Estimates for ideal, clean interfaces

ML-predicted r2SCAN+rVV10 run on film of LaRu2(111) on RuO2(101) finished: work of separation = 3.16 J/m^2